Throughout this document, values are a machine-learned model's estimates of what the named functional would produce, not calculations or measurements. Some random noise has been added.

The estimated r2SCAN number for the relaxed separation energy per unit area of V2C(111) (ζ-Fe2N structure) coated with Cu(001), with 0.64 ML of fluorine at the boundary (remark: not checked against measurements) is 0.2 J/m².
For reference, the estimated r²SCAN+rVV10 relaxed work of separation (impurity left on the energetically preferred surface) for the In(101)/TiSi2(010) (C54 structure) boundary decorated with chlorine at 0.56 monolayer coverage (remark: this method has passed no lab check, and failed one on pairs that react) is 0.65 J/m².
The work of separation after relaxation for the Ir(001)-on-TiN(001) (rock salt structure) interface carrying hydrogen at a dose of 3.7e14 cm^-2 (remark: this method has passed no lab check, and failed one on pairs that react), according to estimated r²SCAN+rVV10, is 2.6 J/m².
What does estimated r2SCAN give for the work of separation (relaxed, with the impurity staying on whichever surface gives the lower energy) of Al(111) deposited over nitrogen impurities at 1.1e15 cm⁻² on HfSi2(101) (C49 structure) (remark: not checked against measurements)? about 0.67 J/m².
Evaluating the interfacial work of separation for W(110) on PtSi(111) (MnP structure) with hydrogen at an areal density of 6.8 nm^-2 between them (remark: not checked against measurements) with estimated r2SCAN gives 2.3 J/m².
If you need the relaxed interfacial work of separation for the Rh(001)/CaF2(111) (fluorite structure) interface after the addition of sulfur impurities at 8.9e14 cm⁻² (remark: this method failed a lab check: a work of adhesion's change between two substrates), estimated r²SCAN+rVV10 gives 0.45 J/m².
